Surrogate-model predictions

At the ML-estimated r²SCAN+rVV10 level, an YZn(100)/NaI(110) stack (remark: this method failed a lab check: work of separation) shows a work of separation of 0.56 J/m².
At the ML-estimated r²SCAN+rVV10 level, a BaTiF6(01-12)/RbYS2(11-20) stack shows a work of separation of 0.56 J/m².
At the ML-estimated r²SCAN+rVV10 level, a Rh(111)/TeO2(101) stack (remark: this method failed a lab check: work of separation) shows a work of separation of 1.24 J/m².
According to ML-estimated r²SCAN+rVV10, an YGa2(11-20)/Ni3Sn4(20-1) stack has a work of separation of 2.21 J/m².
According to ML-estimated r²SCAN+rVV10, an IrO2(110)/WSi2(001) stack has a work of separation of 4.21 J/m².
According to ML-estimated r²SCAN+rVV10, a TaN(11-20) (P-6m2)/GaSb(111)B stack (remark: this method failed a lab check: work of separation) has a work of separation of 2.17 J/m².
According to ML-estimated r²SCAN+rVV10, a LuMg(100)/LaRh2(100) stack has a work of separation of 3.8 J/m².
According to ML-estimated r²SCAN+rVV10, a ZrRh3(100)/Pd20Te7(11-20) stack has a work of separation of 3.48 J/m².
According to ML-estimated r²SCAN+rVV10, a GaAs(110)/Rb2Se(111) stack has a work of separation of 0.24 J/m².
According to ML-estimated r²SCAN+rVV10, a Nb5Te4(100)/PdS(110) stack (remark: this method failed a lab check: work of separation) has a work of separation of 0.76 J/m².
According to ML-estimated r²SCAN+rVV10, a W2B(101)/Bi2Ru2O7(111) stack has a work of separation of 3.68 J/m².
According to ML-estimated r²SCAN+rVV10, a CoB(210)/BaSrTi2O6(110) [perovskite (100)] stack (remark: this method failed a lab check: work of separation) has a work of separation of 1.57 J/m².
According to ML-estimated r²SCAN+rVV10, a CuAl2(110)/Na2Se(111) stack (remark: this method failed a lab check: work of separation) has a work of separation of 0.92 J/m².
According to ML-estimated r²SCAN+rVV10, a Ti3AlN(110)/Ba3As14(010) stack (remark: this method failed a lab check: work of separation) has a work of separation of 3.16 J/m².
According to ML-estimated r²SCAN+rVV10, a Ti5Si3(10-10)/Cs(110) stack has a work of separation of 0.98 J/m².
According to ML-estimated r²SCAN+rVV10, a ScAl3(111)/BaHfN2(001) stack (remark: this method failed a lab check: work of separation) has a work of separation of 0.85 J/m².
According to ML-estimated r²SCAN+rVV10, a CuRhO2(10-14)/BAsO4(100) stack has a work of separation of 1.2 J/m².
According to ML-estimated r²SCAN+rVV10, a Nb3Si2(110)/TiH2(101) stack has a work of separation of 2.79 J/m².
At the ML-estimated r²SCAN+rVV10 level, a Si2N2O(110)/Ca2Sn(001) stack shows a work of separation of 1.62 J/m².
According to ML-estimated r²SCAN+rVV10, Pnma Ni2Ge(101) on P3121 AlPO4(0001) (remark: this method failed a lab check: work of separation) has a work of separation of 1.22 J/m².
According to ML-estimated r²SCAN+rVV10, a Rh(110)/Cr3C2(100) stack has a work of separation of 5.32 J/m².
According to ML-estimated r²SCAN+rVV10, a RbH(100)/SrMg2N2(0001) stack has a work of separation of 0.4 J/m².
According to ML-estimated r²SCAN+rVV10, a Si2N2O(110)/SrCu2O2(100) stack has a work of separation of 2.41 J/m².
According to ML-estimated r²SCAN+rVV10, a Ni(001) coating on fluorite-type NiSi2(110) (remark: this method has passed no lab check, and failed one on pairs that react) has a work of separation of 4.22 J/m².
According to ML-estimated r²SCAN+rVV10, a Ni2B(110)/SrMg2N2(0001) stack (remark: this method failed a lab check: work of separation) has a work of separation of 2.23 J/m².
According to ML-estimated r²SCAN+rVV10, P63/m Nb3S4(10-10) on P-4m2 InGaP2(100) [zincblende (110)] (remark: this method failed a lab check: work of separation) has a work of separation of 1.23 J/m².
According to ML-estimated r²SCAN+rVV10, a La(111) coating on baryte-type BaSO4(100) (remark: this method failed a lab check: a work of adhesion's change between two substrates) has a work of separation of 0.99 J/m².
According to ML-estimated r²SCAN+rVV10, I4/mcm V5Si3(100) on P63/mmc Tl(0001) has a work of separation of 2.2 J/m².
At the ML-estimated r²SCAN+rVV10 level, Fm-3m Pb(111) on Fm-3m PrH2(111) shows a work of separation of 0.99 J/m².
According to ML-estimated r²SCAN+rVV10, an YAg(100)/ZnGa2S4(100) stack (remark: this method failed a lab check: work of separation) has a work of separation of 2.89 J/m².
According to ML-estimated r²SCAN+rVV10, a NdZn(111)/Pt2Si3(0001) stack has a work of separation of 2.93 J/m².
According to ML-estimated r²SCAN+rVV10, a TiAl(001)/ThNi2(0001) stack has a work of separation of 4.98 J/m².